| crystal | functional | remark | electron barrier from the first layer into the second [eV] |
|---|---|---|---|
| junction between In₀.₁₂₅Ga₀.₈₇₅N and Al₀.₆₂₅Ga₀.₃₇₅N, coherently strained to (0001)-oriented AlN | ML-HSE06 with spin–orbit coupling | this method failed a lab check | 1.20 |
| junction between Hg₀.₄₃₇₅Cd₀.₅₆₂₅Se and In₀.₅₆₂₅Ga₀.₄₃₇₅Sb, coherently strained to (001)-oriented GaAs₀.₄₃₇₅Sb₀.₅₆₂₅ | ML-HSE06 with spin–orbit coupling | this method failed a lab check | 0.98 |
| GaAs0.3125Sb0.6875/MgSe on InP(001) | ML-HSE06 with spin–orbit coupling | this method failed a lab check | 0.39 |
| junction between In₀.₅₆₂₅Al₀.₄₃₇₅As and In₀.₅₆₂₅Ga₀.₄₃₇₅As, coherently strained to (001)-oriented GaSb | ML-HSE06 with spin–orbit coupling | this method failed a lab check | -0.47 |
| Al0.8125Ga0.1875N/In0.1875Al0.8125N on Al0.5Ga0.5N(0001) | ML-HSE06 with spin–orbit coupling | this method failed a lab check | -0.80 |
| junction between In₀.₁₈₇₅Al₀.₈₁₂₅Sb and In₀.₆₈₇₅Al₀.₃₁₂₅As, coherently strained to (001)-oriented Al₀.₅₆₂₅Ga₀.₄₃₇₅Sb | ML-HSE06 with spin–orbit coupling | this method failed a lab check | -1.08 |
| junction between In₀.₀₆₂₅Ga₀.₉₃₇₅As₀.₅P₀.₅ and MgSe, coherently strained to (110)-oriented GaAs | ML-HSE06 with spin–orbit coupling | this method failed a lab check | 0.26 |
| junction between CdS₀.₈₇₅Se₀.₁₂₅ and InAs, coherently strained to (001)-oriented InP | ML-HSE06 with spin–orbit coupling | this method failed a lab check | -0.26 |
| junction between In₀.₂₅Ga₀.₇₅P and In₀.₃₁₂₅Ga₀.₆₈₇₅P, coherently strained to (001)-oriented GaP | ML-HSE06 with spin–orbit coupling | this method failed a lab check | -0.02 |
| junction between Zn₀.₄₃₇₅Cd₀.₅₆₂₅Se and In₀.₃₇₅Ga₀.₆₂₅As, coherently strained to (001)-oriented Zn₀.₃₇₅Cd₀.₆₂₅Se | ML-HSE06 with spin–orbit coupling | this method failed a lab check | -0.23 |
| junction between Hg₀.₅Zn₀.₅Te and MgSe₀.₂₅Te₀.₇₅, coherently strained to (001)-oriented GaSb | ML-HSE06 with spin–orbit coupling | this method failed a lab check | 1.05 |
| Al0.625Ga0.375P/In0.3125Al0.5Ga0.1875P on AlAs(001) | ML-HSE06 with spin–orbit coupling | this method failed a lab check | 0.21 |
| junction between Al₀.₁₂₅Ga₀.₈₇₅As₀.₃₇₅Sb₀.₆₂₅ and Si₀.₅Ge₀.₅, coherently strained to (110)-oriented In₀.₃₂₅Ga₀.₆₇₅As | ML-HSE06 with spin–orbit coupling | this method failed a lab check | -0.42 |
| junction between Al₀.₉₃₇₅Ga₀.₀₆₂₅N and In₀.₀₆₂₅Ga₀.₉₃₇₅N, coherently strained to (101̄0)-oriented GaN | ML-HSE06 with spin–orbit coupling | this method failed a lab check | -1.19 |
| GaAs0.6875P0.3125/Al0.6875Ga0.3125As0.4375P0.5625 on InAs0.0625P0.9375(001) | ML-HSE06 with spin–orbit coupling | this method failed a lab check | 0.09 |
| AlAs0.875Sb0.125/GaAs0.625Sb0.375 on GaAs(001) | ML-HSE06 with spin–orbit coupling | this method failed a lab check | 0.09 |